# Approximate values from a learned model for possibly hypothetical materials (not simulated directly)

Calculations on YZr3Al8 (space group R3m) with ML-r2SCAN meta-GGA yield a plasma frequency ωp of 2.26 eV.
Calculations on barium closo-dodecaborate (space group P31c) with ML-r2SCAN meta-GGA yield a me* of 0.97 mₑ.
With ML-r2SCAN meta-GGA, we obtain for NaAgIn2Te4 (space group Pc) a predicted bandgap energy of 1.18 eV.
With ML-HSE06 hybrid DFT, we obtain for RbMg4P3 (space group P4/mmm) a predicted bandgap energy of 2.04 eV.
Calculations on amorphous Te-As-Si (23 at.% As and 22 at.% Si, balance Te) with ML-r2SCAN+rVV10 (remark: a learned potential made the glass) yield a mass density of 4.68 g/cc.
With ML-HSE06 hybrid DFT, we obtain for B9Se2N9 (space group Pm) a predicted bandgap energy of 2.82 eV.
Calculations on amorphous Hf46Zr34Si20 oxynitride with 42% N with ML-r2SCAN+rVV10 (remark: a learned potential made the glass) yield an energy of formation of -2.68 eV per atom.
Calculations on Li2TlAlTe4 (space group I-4) with ML-r2SCANh yield a static εr of 9.7.
With ML-r2SCAN meta-GGA, we obtain for Sr2BiSbO6 (space group P21/c) (remark: without LO-TO splitting) a maximum zone-center phonon frequency (no LO-TO splitting) of 668 1/cm.
With ML-r2SCAN+rVV10, we obtain for R-3m KTbS2(0001) on I41/a CaWO4(001) (remark: this method failed a lab check) a work of separation of 0.20 J/m2.
With ML-r2SCAN+rVV10 with HSE06 band edges, we obtain for the LaSb(100)/PtS2(0001) interface (remark: this method failed a lab check) a Schottky barrier Φn of 0.34 eV.
With ML-r2SCAN and r2SCAN+rVV10, we obtain for LiHoTe2 (space group C2) a high-frequency dielectric constant ε∞ of 7.66.